Estimated by a model fitted to DFT

According to estimated r2SCAN+rVV10, a praseodymium hexaboride (111)/lithium (111) junction has a work of separation per unit area of 1.56 J/m².
At the estimated r2SCAN+rVV10 level, K(110) on Mo2B(101) (CuAl2 structure) (remark: this method has passed no lab check, and failed one on pairs that react) shows an interface separation energy of 1.11 J/m².
At the estimated r2SCAN+rVV10 level, B-terminated ditungsten boride (001) (CuAl2 type) covered by aluminum (001) (remark: this method has passed no lab check, and failed one on pairs that react) shows an interface separation energy of 3.15 J/m².
According to estimated r2SCAN+rVV10, a cubic tantalum nitride (100)/ScPd$_{3}$ (100) junction has a work of separation per unit area of 2.81 J/m².
According to estimated r2SCAN+rVV10, a Ta$_{2}$Se (001)/zinc (10$\bar{1}$0) junction has a work of separation per unit area of 0.63 J/m².
At the estimated r2SCAN+rVV10 level, TiAl(101) on NaTaO3(120) (orthorhombic perovskite structure) (remark: this method failed a lab check: a work of adhesion's change between two substrates) shows an interface separation energy of 1.63 J/m².
At the estimated r2SCAN+rVV10 level, a Sr$_{3}$Ti$_{2}$O$_{7}$ (001)/BaAgP (10$\bar{1}$0) junction shows a work of separation per unit area of 0.57 J/m².
According to estimated r2SCAN+rVV10, a dititanium nitride (110)/beryllium (10$\bar{1}$0) junction has a work of separation per unit area of 4.37 J/m².
At the estimated r2SCAN+rVV10 level, a nickel subsulfide (01$\bar{1}$2)/zinc oxide (11$\bar{2}$0) junction (remark: this method failed a lab check: work of separation) shows a work of separation per unit area of 1.47 J/m².
According to estimated r2SCAN+rVV10, osmium diboride (110) (ruthenium diboride type) covered by potassium (110) (remark: this method has passed no lab check, and failed one on pairs that react) has an interface separation energy of 1.4 J/m².
At the estimated r2SCAN+rVV10 level, I4/mmm TiAl3(001) on Pm-3m TbZn(100) shows a work of separation per unit area of 2.94 J/m².
According to estimated r2SCAN+rVV10, a divanadium carbide (111)/PtSb (10$\bar{1}$1) junction has a work of separation per unit area of 3.41 J/m².